Output of a DFT surrogate for known or invented materials (not first-principles results).

ML-r²SCAN run on Ni26Ag8N9 (Amm2), (010) surface finished: CO adsorption energy (r2SCAN) = -1.7 eV
ML-RPBE run on Zn3Te2S4 (P1), (010) surface finished: E_ads(H) from RPBE = 0.4 eV
an ML model of the study of adsorption in HSE06 (starting from r²SCAN's structures) run on UFe₂Ge₂(103) surface (I4/mmm, tetragonal) finished: E_ads(S) from HSE06 = -1.6 eV
ML-BEEF-vdW, on RPBE's structures run on Hg₂Sb₃Br(10-1) surface (C2/c, monoclinic) finished: HCOO adsorption energy (BEEF-vdW) = -0.6 eV
ML-r²SCAN run on Pu3Si2 (P21/c), (112) surface finished: E_ads(H) from r2SCAN = -0.8 eV
an ML model of the study of adsorption in HSE06+D4 (starting from r²SCAN's structures) run on ScZrCu2 (P4/mmm), (110) surface finished: ΔE_N* (HSE06+D4) = -2.9 eV
ML-r²SCAN run on Bi₈Sb₁₄Pd₂Ru₃(01-11) surface (P3m1, trigonal) finished: E_ads(N) from r2SCAN = 0.8 eV
ML-RPBE run on I₃S₈(10-11) surface (R-3, rhombohedral) finished: E_ads(H) from RPBE = 0.2 eV